Output of a DFT surrogate for known or invented materials:

Formula & Space group & Functional & Estimated band gap [eV] \\
\hline
YH3 & P-3c1 & ML-HSE06 & 0.20 \\
MgZn3O4 & C2 & ML-HSE06 & 3.08 \\
ZnNb$_6$Ge$_3$Sb$_{12}$Se & #87 & ML-HSE06 & 0.04 \\
BiSb3O9 & C2/c & ML-HSE06 & 3.73 \\
Ir$_{12}$Sn$_3$Ta$_{10}$Y$_5$ & #123 & ML-HSE06 & 0.00 \\
Fe$_2$BeMg$_4$Sr$_2$F$_{18}$ & #173 & ML-PBE0 & 5.00 \\
ordered Na$_2$HfTe$_{1.5}$S$_{1.5}$ & #148 & ML-HSE06 & 1.79 \\
Zr$_2$La$_{15}$As$_9$Se$_{13}$ & #8 & ML-G0W0 with spin-orbit coupling & 0.92 \\
SnPb$_4$Au$_2$Pt$_4$Ga$_4$Al & #1 & ML-HSE06 & 0.00 \\
TiCd$_2$Te$_4$ & #82 & ML-HSE06 & 1.46 \\
BeMgPtO4(OH) & P21/c & ML-HSE06 & 1.73 \\
Mg$_8$GeSb & #47 & ML-HSE06 with spin-orbit coupling & 0.00 \\
Hf$_2$YO$_5$F & #14 & ML-HSE06 & 6.22 \\
Ga$_{14}$Sc$_2$Mg$_7$Ba$_3$Si$_7$N$_{32}$ & #1 & ML-HSE06 & 3.96 \\
TiBi$_2$Ca$_5$SrMgO$_6$ & #42 & ML-HSE06 & 1.30 \\
C14H14N6O & Cc & ML-HSE06 & 3.98 \\
LiSb$_2$F$_{11}$ & #140 & ML-HSE06 & 6.73 \\
SnCoNiS$_4$ & #62 & ML-HSE06 & 0.48 \\
AcZr3N5 & Cmcm & ML-HSE06 & 0.91 \\
NiCu$_7$Y$_{24}$O$_{48}$ & #2 & ML-HSE06 & 1.82 \\
ordered Cs$_{0.5}$Li$_{0.5}$Te & #122 & ML-HSE06 & 1.50 \\
LaIn3Bi2S8 & Pmmm & ML-HSE06 & 0.00 \\
Sn6Se2S11 & C2 & ML-HSE06 & 1.61 \\
Sr4Ca8In21F7 & Amm2 & ML-HSE06 & 0.00 \\
IrAcSe$_3$ & #62 & ML-HSE06 & 1.20 \\
Ce$_4$BaTe$_3$AsSe$_3$ & #139 & ML-HSE06 & 0.04 \\
InSc$_2$Se & #129 & ML-HSE06 & 0.00 \\
Rb$_8$H$_3$Cl$_4$F & #166 & ML-HSE06 & 4.76 \\
ordered AgAlSe$_{1.5}$S$_{0.5}$ & #5 & ML-HSE06 with spin-orbit coupling & 2.48 \\
SnTiB$_2$Se$_6$ & #148 & ML-HSE06 & 0.99 \\
ordered Zn$_{0.5}$Cd$_{0.5}$Te$_{0.4}$Se$_{0.6}$ & #122 & ML-HSE06 & 1.66 \\
SnMn$_3$LiTeO$_{11}$ & #2 & ML-HSE06 & 2.48 \\